Estimated by a model fitted to DFT

{"formula": "rhombohedral RbLaSe2(10-14) on a cubic C(110) substrate", "xc": "ML-predicted r²SCAN+rVV10", "work of separation [J m-2]": 0.8}
{"formula": "hcp Tl(0001) on a rhombohedral Y6WO12(11-20) substrate", "xc": "ML-predicted r²SCAN+rVV10", "remark": "this method failed a lab check: work of separation", "work of separation [J m-2]": 0.7}
{"formula": "cubic SrTiO3(110) on an orthorhombic CaZrO3(001) substrate", "xc": "ML-predicted r²SCAN+rVV10", "work of separation [J m-2]": 2.7}
{"formula": "Au(001) on Si-ended Ti3SiC2(0001) (312 MAX structure)", "xc": "ML-predicted r²SCAN+rVV10", "remark": "this method has passed no lab check, and failed one on pairs that react", "work of separation [J m-2]": 2.7}
{"formula": "cubic LaS(100) on a tetragonal BaTiO3(100) substrate", "xc": "ML-predicted r²SCAN+rVV10", "remark": "this method failed a lab check: work of separation", "work of separation [J m-2]": 2.8}
{"formula": "WC-type MoP(10-11) on a marcasite-type CuSe2(010) substrate", "xc": "ML-predicted r²SCAN+rVV10", "work of separation [J m-2]": 1.9}
{"formula": "α-Ti3AlC2(0001) on a cubic ZnGa2O4(111) substrate", "xc": "ML-predicted r²SCAN+rVV10", "remark": "this method failed a lab check: work of separation", "work of separation [J m-2]": 3.7}
{"formula": "Fm-3m InTe(100) on R-3 MgTiO3(0001)", "xc": "ML-predicted r²SCAN+rVV10", "remark": "this method failed a lab check: work of separation", "work of separation [J m-2]": 0.6}
{"formula": "Pm-3m ErMg(111) on R3m MoS2(0001)", "xc": "ML-predicted r²SCAN+rVV10", "remark": "this method failed a lab check: work of separation", "work of separation [J m-2]": 1.8}
{"formula": "I-42m V3S(110) on P63mc PbI2(0001) [4H polytype]", "xc": "ML-predicted r²SCAN+rVV10", "remark": "this method failed a lab check: work of separation", "work of separation [J m-2]": 0.7}
{"formula": "delafossite PtCoO2(01-12) on a cubic AcH2(110) substrate", "xc": "ML-predicted r²SCAN+rVV10", "work of separation [J m-2]": 2.2}
{"formula": "orthorhombic MgTi2O5(001) on an orthorhombic antiperovskite Sr3SiO(100) substrate", "xc": "ML-predicted r²SCAN+rVV10", "work of separation [J m-2]": 1.2}
{"formula": "L12 VRh3(100) on a C15 HfMo2(111) substrate", "xc": "ML-predicted r²SCAN+rVV10", "work of separation [J m-2]": 5.7}
{"formula": "W(110) deposited on HfO2(101) (tetragonal zirconia structure)", "xc": "ML-predicted r²SCAN+rVV10", "remark": "this method failed a lab check: a work of adhesion's change between two substrates", "work of separation [J m-2]": 1.8}
{"formula": "tetragonal ZnCN2(110) on a rhombohedral LiRhO2(0001) substrate", "xc": "ML-predicted r²SCAN+rVV10", "work of separation [J m-2]": 0.6}
{"formula": "CsCl-type NdZn(111) on an antifluorite Na2Te(111) substrate", "xc": "ML-predicted r²SCAN+rVV10", "remark": "this method failed a lab check: work of separation", "work of separation [J m-2]": 1}
{"formula": "fcc Pb(100) on a hexagonal MnTe(0001) substrate", "xc": "ML-predicted r²SCAN+rVV10", "remark": "this method failed a lab check: work of separation", "work of separation [J m-2]": 0.6}
{"formula": "hexagonal ZrNi3(10-11) on an orthorhombic SrN6(113) substrate", "xc": "ML-predicted r²SCAN+rVV10", "remark": "this method failed a lab check: work of separation", "work of separation [J m-2]": 1.2}
{"formula": "Ima2 Ca2Ga2O5(010) on Pm-3m Sr3BiN(110)", "xc": "ML-predicted r²SCAN+rVV10", "work of separation [J m-2]": 1.2}
{"formula": "Pm-3m HoTl(100) on P-6m2 NbN(10-10)", "xc": "ML-predicted r²SCAN+rVV10", "work of separation [J m-2]": 3.2}
{"formula": "Pm-3m TbMg(100) on R-3m B6O(10-11)", "xc": "ML-predicted r²SCAN+rVV10", "remark": "this method failed a lab check: work of separation", "work of separation [J m-2]": 3.8}
{"formula": "MAX-phase Ti2GaN(0001) on a tetragonal MgH2(101) substrate", "xc": "ML-predicted r²SCAN+rVV10", "remark": "this method failed a lab check: work of separation", "work of separation [J m-2]": 2.8}
{"formula": "monoclinic NbSb2(001) on a rhombohedral Ba2NF(0001) substrate", "xc": "ML-predicted r²SCAN+rVV10", "remark": "this method failed a lab check: work of separation", "work of separation [J m-2]": 1.1}
{"formula": "I4/m Hf5Te4(100) on Cmcm NaAlF4(010)", "xc": "ML-predicted r²SCAN+rVV10", "remark": "this method failed a lab check: work of separation", "work of separation [J m-2]": 0.2}